Surrogate-model predictions

tetragonal TaRu(110) deposited on cubic Ir(100) was studied in ML-r²SCAN+rVV10, where its separation work equals 7.04 J/m^2.
bct In(110) deposited on cubic SrTe(100) was studied in ML-r²SCAN+rVV10 (remark: this method failed a lab check: work of separation), where its separation work equals 0.47 J/m^2.
monoclinic Ni₃Sn₄(001) deposited on CsCl-type ErMg(110) was studied in ML-r²SCAN+rVV10, where its separation work equals 2.54 J/m^2.
Im-3m Ra(110) on P42/mnm CoGa3(001) was studied in ML-r²SCAN+rVV10, where its separation work equals 1.99 J/m^2.
Within ML-r²SCAN+rVV10, tetragonal InGaAs₂(100) [zincblende (110)] deposited on tetragonal Cu₂ZnSiTe₄(110) is found to have a separation work of 0.75 J/m^2.
pyrochlore Bi₂Ir₂O₇(111) deposited on hexagonal Sc₂O₂S(0001) was studied in ML-r²SCAN+rVV10 (remark: this method failed a lab check: work of separation), where its separation work equals 2.1 J/m^2.
cubic TiRu(100) deposited on orthorhombic ScAlN₂(100) [wurtzite (11-20)] was studied in ML-r²SCAN+rVV10 (remark: this method failed a lab check: work of separation), where its separation work equals 2.81 J/m^2.
Within ML-r²SCAN+rVV10, cubic LuPd(100) deposited on cubic TaC(100) is found to have a separation work of 2.65 J/m^2.
Within ML-r²SCAN+rVV10, cubic NdSe(100) deposited on Cu3Au-type NbIr₃(110) is found to have a separation work of 2.96 J/m^2.
hexagonal Hf₃Al₃C₅(0001) deposited on cubic AuZn(111) was studied in ML-r²SCAN+rVV10, where its separation work equals 2.61 J/m^2.
orthorhombic FeAl₆(001) deposited on trigonal MgBr₂(0001) was studied in ML-r²SCAN+rVV10 (remark: this method failed a lab check: work of separation), where its separation work equals 0.25 J/m^2.
Fm-3m CaF2(111) on Fm-3m NaH(100) was studied in ML-r²SCAN+rVV10, where its separation work equals 0.43 J/m^2.